Machine-learning estimates for real and hypothetical materials.

When the interface of Zn0.9375Mg0.0625O with Ga0.8125In0.1875N, pseudomorphic on In0.0625Ga0.9375N(0001) is calculated with ML-HSE06 + SOC (remark: this method failed a lab check), the valence band offset E_v(Mg0.0625Zn0.9375O) − E_v(In0.1875Ga0.8125N) is -0.15 eV.
We ran ML-r²SCAN+rVV10 with HSE06 band edges on a substitutional As impurity at the Te site (As_Te) in ordered Mg0.5Zn0.5Te (Cm, No. 8) (remark: further charges may be stable) and found that its E(0/−1) - E_VBM is 0.42 eV.
We ran ML-r²SCAN+rVV10 on a-Se0.34S0.34Si0.32 (remark: a learned potential made the glass) and found that its modulus of elasticity is 12.5 GPa.
When an Au3Pd electrode on a-HfO2 is calculated with ML-r²SCAN (remark: a learned potential made the glass), the W_sep (unrelaxed) is 0.68 J/m².
We ran ML-HSE06 + SOC on the interface of Ga0.875Al0.125As with GaAs, pseudomorphic on AlAs0.875P0.125(001) (remark: this method failed a lab check) and found that its conduction band offset E_c(GaAs) − E_c(Al0.125Ga0.875As) is -0.07 eV.
We ran ML-HSE on an In self-interstitial (In_i) in ordered In1.5Ga0.5O3 (R-3, No. 148) (remark: further charges may be stable) and found that its E(+1/0) - E_VBM is 2.97 eV.
We ran ML-HSE06 + SOC on the interface of In0.3125Ga0.6875As0.375P0.625 with In0.25Al0.25Ga0.5As0.9375Sb0.0625, pseudomorphic on InSb(001) (remark: this method failed a lab check) and found that its conduction band offset E_c(In0.25Al0.25Ga0.5As0.9375Sb0.0625) − E_c(In0.3125Ga0.6875As0.375P0.625) is 0.13 eV.
We ran ML-r²SCAN on Pu7NiTe14 (P3, No. 143) and found that its incompressibility is 45.1 GPa.
When Ga2Ni3Zn (P6/mmm, No. 191) is calculated with ML-r²SCAN+rVV10, the G is 76 GPa.
We ran ML-GGA-PBEsol on IrBe5 (Cmmm, No. 65) and found that its electron-phonon resistivity at 300 K is 13.6 uOhm cm.
When Cs2Sc2PaAl4As2Se9 (C2/m) is calculated with ML-r²SCAN+rVV10 and PBEsol, the low-frequency dielectric constant is 11.6.
We ran ML-r²SCAN on HgNa2S2 (Pbca, No. 61) and found that its low-frequency dielectric constant is 7.5.